{"compound": "a-Ga15Ge22S63 (at.%)", "method": "an ML model of a learned potential", "density [g/cm³]": 3.0}
{"compound": "a-Si26Sb21Te39Se14 (at.%)", "method": "an ML model of a learned potential", "density [g/cm³]": 4.5}
{"compound": "amorphous La57As26Mg17 oxide", "method": "an ML model of a learned potential", "density [g/cm³]": 5.3}
{"compound": "a-Ge17Sb19S64 (at.%)", "method": "an ML model of a learned potential", "density [g/cm³]": 3.3}
{"compound": "a-(SiO2)0.611(Al2O3)0.194(Y2O3)0.194", "method": "an ML model of a learned potential", "density [g/cm³]": 3.3}
{"compound": "amorphous Al51Si44Y5 oxide", "method": "an ML model of a learned potential", "density [g/cm³]": 2.7}
{"compound": "a-Ge11Si12Te44S33 (at.%)", "method": "an ML model of a learned potential", "density [g/cm³]": 3.9}
{"compound": "a-(SiO2)0.919(Sc2O3)0.081", "method": "an ML model of a learned potential", "density [g/cm³]": 2.3}
{"compound": "a-(SiO2)0.9(MgO)0.1", "method": "an ML model of a learned potential", "density [g/cm³]": 2.2}
{"compound": "amorphous Ge41Sb8Te17S34", "method": "an ML model of a learned potential", "density [g/cm³]": 4.3}
{"compound": "a-(SiO2)0.883(Ta2O5)0.117", "method": "an ML model of a learned potential", "density [g/cm³]": 3.2}
{"compound": "amorphous Se22Ga10S68", "method": "an ML model of a learned potential", "density [g/cm³]": 2.7}